Rough figures, taken from calculations and perturbed at random

Within approximate HSE06, the V_Hf defect next to one F atom in place of a host O atom in Hf0.5Zr0.5O2 in hafnia's polar orthorhombic form, with Hf and Zr in alternate (001) planes (remark: the host may rearrange around F_O–v_Hf(0); F_O–v_Hf can rearrange into a lower defect; the host may rearrange around v_Hf(-1); v_Hf can rearrange into a lower defect) is found to have a binding energy (attraction positive) for F_O(+1) + v_Hf(-1) → F_O–v_Hf(0) of 0.97 eV.
Within approximate HSE06, Zr at a site normally held by Al adjacent to the Zr_Al substitutional defect in alpha-Al2O3 (R-3c) is found to have a binding energy for Zr_Al(-1) + Zr_Al(0) → Zr_Al–Zr_Al(-1) of 2.14 eV.
The 1NN complex of the Mg_Hf substitutional defect with N on the O sublattice in monoclinic HfO2 (P21/c) was studied in approximate HSE06, where its +1/0 thermodynamic level (from VBM) equals 2.38 eV.
The Pt interstitial in the 0 charge state in monoclinic ZrO2 was studied in approximate HSE06 (remark: The lowest form's or the saddle's largest moves, in the smaller cell and then in HSE06, add up to over 0.8 Å, so HSE06's value is less sure), where its migration energy (within the (1 0 0) plane) equals 2.19 eV.
A Fe atom occupying a Ga site next to a Li atom at an interstitial site in beta-Ga2O3 (C2/m) was studied in approximate HSE06, where its pair binding energy for a Fermi level at the conduction band's bottom equals 0.19 eV.
Al on Ge's site next to Si on Ge's site in hexagonal GeO2 was studied in approximate HSE06, where its E(+1/0) − E_VBM equals 0.81 eV.
Interstitial F and Se substituting for Si on neighbouring sites in diamond cubic Si (Fd-3m) was studied in approximate HSE06, where its complex binding energy with E_F at the conduction band's bottom equals 0.84 eV.
Within approximate HSE06, a H_i interstitial beside a vacant gallium site in zinc-blende GaAs (remark: v_Ga–H_i can rearrange into a lower defect; v_Ga can rearrange into a lower defect) is found to have a defect-pair binding energy for v_Ga(-2) + H_i(+1) → v_Ga–H_i(-1) of 1.9 eV.